1. ZrFeSb (Pm): ML-r2SCAN, quasi-harmonic to first order r²SCAN orientation-averaged coefficient of linear thermal expansion at 300 K 10.0 ppm/°C